Machine-learning estimates, not calculations

According to estimated HSE06, the Se-on-O substitution directly beside an interstitial F atom in monoclinic HfO2 (remark: shallow levels aren't counted) has a +3/+1 level, VBM-referenced of 1.41 eV.

According to estimated HSE06, interstitial ruthenium diffusion in ZrO2 in P21/c (monoclinic, charge +2) has a migration barrier of 3.48 eV.

At the estimated HSE06 level, the V_W-Na_i complex in 2H-WS2 in P63/mmc (remark: shallow levels aren't counted) shows a ε(-1/-2) referenced to the valence band edge of 0.82 eV.

At the estimated HSE06 level, interstitial Cr next to interstitial N in c-Si shows a binding energy (positive if they attract) (Cr_i(+1) + N_i(-1) → Cr_i–N_i(0)) of 1.89 eV.

According to ML-predicted HSE06, the 1NN complex of interstitial Ni with the V_Ga defect in β-Ga2O3 (remark: shallow levels aren't counted) has a -1/-2 ionization level above the VBM of 4.06 eV.

According to estimated HSE06, interstitial C next to interstitial Cr in α-Al2O3 in R-3c has a binding energy associated with C_i(+2) + Cr_i(+2) → C_i–Cr_i(+4) of -0.76 eV.

According to surrogate r2SCAN, Ta_int carrying total charge +2 in ZnS (zinc-blende) has an energy barrier for diffusion (excluding formation) of 1.19 eV.

At the ML-r2SCAN level, diffusing W interstitials carrying total charge 0 in wurtzite GaN shows a rate-limiting migration barrier of 1.7 eV.

At the surrogate r2SCAN level, Ga_Si–V_Si pair in fluorite-type CoSi2 shows a hopping barrier for long-range diffusion of 2.07 eV.

At the ML-predicted HSE06 level, a complex of Ba at an Al site and a Ca_Al substitution in w-AlN shows a complex binding energy for total charge 0 of 0.74 eV.

At the estimated r2SCAN level, interstitial Se diffusion in YOF in R-3m (rhombohedral, charge -2) shows a diffusion barrier of 1.87 eV.

At the ML-HSE06 level, Be occupying one Si site and an interstitial N atom on neighbouring sites in 4H-SiC in P63mc shows a binding energy evaluated at the valence band's top of 3.29 eV.